Surrogate-model predictions for known or invented materials (not simulated directly)

ML-r²SCAN+rVV10 run on K2GaAlTe4(101) slab (I-4) finished: IP = 4.69 eV
ML-HSE06 run on TiZrO4 (P21), vacancy on the Ti sublattice (VTi) (remark: further charges may be stable) finished: (0/+1) thermodynamic transition level above the valence band edge = 1.14 eV
ML-r²SCAN+rVV10 run on NbVS5 (P21/m) finished: modulus of rigidity = 28.3 GPa
ML-r²SCAN+rVV10 run on IrTeF2 (P-1) finished: lattice contribution to the thermal conductivity at 300 K (directional average, single isotope per element, r2SCAN + BTE) = 5.7 W/(m K)
ML-r²SCAN with HSE06 band edges run on Li8AsNb7O24 (R3), O-site I (IO), Δμ at the growth limit of lowest defect ΔH_f (remark: further charges may be stable) finished: defect formation enthalpy with the Fermi energy at midgap = 2.67 eV
ML-r²SCAN+rVV10 run on Rb2Zn(10-13) slab (P63/mmc) finished: surface energy σ = 0.13 J/m²
ML-r²SCAN, quasi-harmonic to first order run on C6H4CoN4O2 (P212121) finished: α_V/3 at 300 K (r2SCAN) = 15.9 ppm/°C
ML-HSE06 run on C9H7AgN2 (P21), O on N's site (remark: further charges may be stable) finished: (0/+1) thermodynamic transition level above the valence band edge = 2.04 eV
ML-r2SCAN run on Y2TeO6(011) slab (P212121), from the bulk band edges finished: IP = 6.72 eV
ML-r²SCAN+rVV10 run on HgP15 (P-1) finished: conduction-band effective mass = 1.12 mₑ
ML-r²SCAN+rVV10 with HSE06 band edges run on R-3m B6P(0001) on P63/mmc K3Bi(0001) finished: VBO (B6P − K3Bi) = -1.63 eV
an ML model of a dielectric-dependent hybrid + SOC run on β-Al1.25In0.5Ga0.25O3/β-Al0.25In0.25Ga1.5O3 on β-Al0.5Ga1.5O3(−201) (remark: this method failed a lab check) finished: CBO (β-Al0.25In0.25Ga1.5O3 − β-Al1.25In0.5Ga0.25O3) = -0.49 eV
ML-r2SCAN run on (NbO)2(SeO3)3 (P21/c), neutral vacancy on the O sublattice (VO), O-rich finished: defect formation enthalpy ΔH_f = 2.52 eV
ML-r²SCAN+U run on CsGdZn6Ni12O32 (Cm) finished: estimated VBM–CBM gap = 1.01 eV
ML-r²SCAN+rVV10 with HSE06 band edges run on cubic ZnS (110)/Gd3Ga5O12 (110) interface (remark: 4f levels left out) finished: VBO (ZnS − Gd3Ga5O12) = 1.86 eV
ML-r2SCAN run on BaTeO4 (P21/c) (remark: without LO-TO splitting) finished: maximum zone-center phonon frequency (no LO-TO splitting) = 774 cm⁻¹
ML-r²SCAN+rVV10 with HSE06 band edges run on ZnBeTe2 (Pmn21), Cr on Te's site, in the growth that favours it most (remark: further charges may be stable) finished: defect formation enthalpy with the Fermi energy at midgap = 2.08 eV
ML-r²SCAN+rVV10 run on P4/nmm SnO(001) on P3221 SiO2(10-10) (remark: this method failed a lab check) finished: W_sep = 1.23 J/m²
ML-r²SCAN+rVV10 run on InBiS3(101) slab (Pnma), from the bulk band edges finished: IP = 5.95 eV
ML-r2SCAN run on Ti21.1Sc14.7O64.2 glass (remark: a learned potential made the glass) finished: static dielectric constant ε_0 = 26.7
ML-r²SCAN+rVV10 run on P63/mmc Cd(0001) on Pnma GeS(100) (remark: this method failed a lab check) finished: W_sep = 0.50 J/m²
ML-r2SCAN run on Mo(Sc) alloy at 400 K finished: free energy change per solute atom on segregation from the bulk to grain boundaries = -0.61 eV
an ML model of the study of adsorption in HSE06+D4 (starting from r²SCAN+rVV10's structures) run on hibonite (CaAl12O19), (10-10) surface finished: ΔE_ads of H (HSE06-D4) = -0.31 eV
ML-r2SCAN run on crystalline Ta3InN4 on amorphous HfSiO4 (remark: a learned potential made the glass; this method failed a lab check) finished: gate electrode EWF = 4.55 eV
ML-HSE06 + SOC run on InP/Cd0.125Mg0.875Se on InP(001) (remark: this method failed a lab check) finished: VBO (InP − Cd0.125Mg0.875Se) = 1.15 eV
ML-HSE06 run on AlPOSe3 (P1) finished: estimated VBM–CBM gap = 2.78 eV
ML-r2SCAN run on TaZn/a-SiO2 interface (remark: a learned potential made the glass) finished: ideal work of separation with unrelaxed surfaces = 0.57 J/m²
ML-r2SCAN run on Rb2TeBrClF4 (P-6) finished: K_0 = 13.7 GPa
ML-r2SCAN run on Sr3CaY2Ga6 (Amm2) finished: K_0 = 42.5 GPa
ML-r²SCAN with HSE06's shift run on Si28.7Sr11.7Al3O22N34.5 glass (remark: a learned potential made the glass; this method failed a lab check) finished: estimated Tauc gap = 4.55 eV
ML-r2SCAN run on Sr3(PmO3)As (P63/mmc), temperature: 300 K finished: isotopically pure κ_ph = 3.4 W/(m K)
ML-RPBE run on HoPtSi(100) slab (Pnma) finished: energy of sulfur adsorption with the revised Perdew–Burke–Ernzerhof (RPBE) functional = -2.44 eV